Estimated by a model fitted to DFT

Formula; Theory; Work of separation [J/m²]
film of Au (110) [Fm-3m] on In (101) [I4/mmm]; estimated r2SCAN+rVV10; 2.11